Machine-learning estimates, not calculations

compound  space group  system  functional  result
HfZrO4  Pc  tantalum replacing a zirconium atom next to an extra, interstitial hydrogen atom, an ordered alloy  surrogate HSE06  energy gain upon Ta_Zr(-1) + H_i(-1) → Ta_Zr–H_i(-2) 0.35 eV
bixbyite In2O3  -  single Ge atom replacing In and the Be-on-In substitution side by side  ML-HSE06  fixed-charge binding energy for Be_In(0) + Ge_In(+1) → Be_In–Ge_In(+1) 0.25 eV
zinc-blende InP  F-43m  Cd_In-Ga_P complex  estimated HSE06  complex binding energy, Cd_In(-1) + Ga_P(+1) → Cd_In–Ga_P(0) 0.77 eV
wurtzite GaN  P63mc  one Ga atom in place of a host N atom adjacent to the Y_Ga substitutional defect  ML-predicted HSE06  binding energy for E_F pinned at the valence band's top 0.8 eV
corundum (Al2O3)  -  complex of one F atom in place of a host O atom and Nb occupying one Al site at nearest-neighbour separation  estimated HSE06  stabilization energy of the pair in F_O(+1) + Nb_Al(-2) → F_O–Nb_Al(-1) 1.88 eV
cubic ZnSe  -  Br_Se-Re_Zn complex  surrogate HSE06  fixed-charge binding energy for Br_Se(+1) + Re_Zn(+1) → Br_Se–Re_Zn(+2) -0.28 eV
wurtzite ZnO  -  interstitial Na beside Li substituting for Zn  surrogate HSE06  binding energy (positive if they attract) (Fermi level at the conduction band's bottom) 0.83 eV
beta-Si3N4  -  Al atom occupying a Si site next to an Al atom occupying a Si site  ML-estimated HSE06  binding energy in the neutral charge state 0.31 eV